Surrogate-model predictions

- 4H-SiC (P63mc), Be on Si's site next to Mg on C's site: surrogate HSE06 (remark: shallow levels aren't counted) trap level E_t − E_v (0/-) 1.75 eV
- wurtzite BeO (P63mc), Mg on Be's site next to interstitial Li: ML-HSE06 binding energy for (Mg_Be-Li_i) (q = -1) formed from Mg_Be (q = 0) + Li_i (q = -1) (> 0 is attractive) 1.58 eV
- ZnSe, diffusion of Se-site P via Se vacancies, q = 0: surrogate HSE06 migration barrier 2.02 eV
- ZnTe, interstitial C (C_i) diffusion, q = -2: ML-estimated HSE06 migration barrier 0.92 eV
- HfO2 (P21/c), Ag migration by the interstitial mechanism, monoclinic, charge 0: ML-estimated r2SCAN migration barrier 1.86 eV
- GaN, Cl–Nb defect pair (Cl_N–Nb_Ga): ML-HSE06 (remark: shallow levels aren't counted) trap level E_t − E_v (2+/0) 3 eV
- 2H-WSe2 (P63/mmc), interstitial F next to interstitial F: ML-HSE06 (remark: shallow levels aren't counted) trap level E_t − E_v (-/2-) 0.33 eV
- ZnO, Ag–vacancy defect pair (Ag_Zn–Vac_Zn): ML-HSE06 binding energy for Fermi energy at mid-gap (> 0 is attractive) 0.43 eV
- β-Si3N4, B–Na defect pair (B_Si–Na_Si): estimated HSE06 binding energy for neutral defects (> 0 is attractive) 1.48 eV
- bixbyite In2O3, Si–vacancy defect pair (Si_O–Vac_In): ML-predicted HSE06 binding energy for (Si_O-Vac_In) (q = +1) formed from Si_O (q = +2) + Vac_In (q = -1) (> 0 is attractive) 6.57 eV
- zircon (ZrSiO4), Ca–C defect pair (Ca_Zr–C_i): estimated HSE06 (remark: shallow levels aren't counted) trap level E_t − E_v (0/-) 3.67 eV
- HfZrO4 (Pc), Ta migration by the interstitial mechanism, ordered ferroelectric, charge 0: estimated r2SCAN migration barrier 1.94 eV
- Ge, Nb–Zn defect pair (Nb_Ge–Zn_Ge): estimated HSE06 binding energy for (Nb_Ge-Zn_Ge) (q = -1) formed from Nb_Ge (q = +1) + Zn_Ge (q = -2) (> 0 is attractive) 0.91 eV
- MgO (Fm-3m), Al on Mg's site next to interstitial Ni: ML-estimated HSE06 (remark: shallow levels aren't counted) trap level E_t − E_v (2+/+) 3.59 eV
- rutile TiO2, vacancy–Mn defect pair (Vac_Ti–Mn_i): ML-estimated HSE06 binding energy for (Vac_Ti-Mn_i) (q = -2) formed from Vac_Ti (q = -4) + Mn_i (q = +2) (> 0 is attractive) 1.63 eV
- 2H-MoS2 (P63/mmc), Be on Mo's site next to Sc on Mo's site: estimated HSE06 binding energy for (Be_Mo-Sc_Mo) (q = -3) formed from Be_Mo (q = -2) + Sc_Mo (q = -1) (> 0 is attractive) -0.2 eV